Estimated by a model fitted to DFT

1. La(111)–BaO-terminated cubic perovskite-structured BaSnO3(001) interface: ML-r2SCAN+rVV10 (remark: this method failed a lab check: a work of adhesion's change between two substrates) ideal work of separation 1.21 J m-2
2. SrSn(111)/YCu5(11-21) interface: ML-r2SCAN+rVV10 ideal work of separation 1.71 J m-2
3. BaTiF6(11-20)/Ag2GeS3(100) interface: ML-r2SCAN+rVV10 ideal work of separation 0.18 J m-2
4. R-3m TlBiS2(01-12) on R-3m B(10-11): ML-r2SCAN+rVV10 ideal work of separation 2.12 J m-2
5. MnGa(001)/ThN(111) interface: ML-r2SCAN+rVV10 ideal work of separation 3.17 J m-2
6. YCo5(0001)/NbAs2(001) interface: ML-r2SCAN+rVV10 ideal work of separation 3.55 J m-2
7. Fd-3m LuRh2(111) on Pn-3m Cu2O(111): ML-r2SCAN+rVV10 (remark: this method failed a lab check: work of separation) ideal work of separation 3.28 J m-2
8. Pm-3m KMnF3(100) on Pbam Bi2Al4O9(100): ML-r2SCAN+rVV10 ideal work of separation 0.43 J m-2
9. CuAl(10-1)/CoAl(100) interface: ML-r2SCAN+rVV10 ideal work of separation 5.34 J m-2
10. NiSi(001)/CaTi2O4(021) interface: ML-r2SCAN+rVV10 ideal work of separation 2.93 J m-2
11. Co2MnSn(110)/TiN(100) interface: ML-r2SCAN+rVV10 ideal work of separation 2.25 J m-2
12. Ir(001) on WO2(111) (tugarinovite structure): ML-r2SCAN+rVV10 (remark: this method has passed no lab check, and failed one on pairs that react) ideal work of separation 2.45 J m-2
13. Ta6S(100)/SrMg(111) interface: ML-r2SCAN+rVV10 ideal work of separation 1.9 J m-2
14. β-Co(100)/CrB4(101) interface: ML-r2SCAN+rVV10 ideal work of separation 4.28 J m-2
15. TaRu(110)/FeSi(100) interface: ML-r2SCAN+rVV10 (remark: this method failed a lab check: work of separation) ideal work of separation 4.92 J m-2
16. NbPd3(001)/TbAs(100) interface: ML-r2SCAN+rVV10 ideal work of separation 2.58 J m-2
17. RbErO2(0001)/CdBr2(0001) interface: ML-r2SCAN+rVV10 ideal work of separation 0.23 J m-2
18. Cr5B3(101)/CsPbCl3(100) interface: ML-r2SCAN+rVV10 (remark: this method failed a lab check: work of separation) ideal work of separation 1.47 J m-2
19. tetragonal MoO2(001)/ErMg(100) interface: ML-r2SCAN+rVV10 ideal work of separation 3.93 J m-2
20. P42/mnm CrO2(100) on Cmcm TiSi2(010): ML-r2SCAN+rVV10 ideal work of separation 2.79 J m-2
21. Bi(01-12)/YCu5(0001) interface: ML-r2SCAN+rVV10 ideal work of separation 1.97 J m-2
22. Cd(0001)–Al-terminated 211 MAX-structured Ta2AlC(0001) interface: ML-r2SCAN+rVV10 (remark: this method has passed no lab check, and failed one on pairs that react) ideal work of separation 1.75 J m-2
23. Rh(110)/Cu2GeSe3(010) interface: ML-r2SCAN+rVV10 (remark: this method failed a lab check: work of separation) ideal work of separation 2.96 J m-2
24. HoRh(110)/AgGaTe2(101) interface: ML-r2SCAN+rVV10 (remark: this method failed a lab check: work of separation) ideal work of separation 1.78 J m-2